compound & symmetry & theory & estimated logarithmic volume derivative of the minimum direct bandgap [eV] \\
\hline
rubidium tantalum chloride (RbTa4Cl11) & Pmma & ML-r2SCAN+rVV10 & 0.3 \\
CaLiScTeSe2 & Cmcm & ML-r2SCAN+rVV10 & 0.9 \\
In2FeCo2W2O13 & P21 & ML-r2SCAN+U & 2.8 \\
YAuS2 & R-3m & ML-r2SCAN meta-GGA & 2.2 \\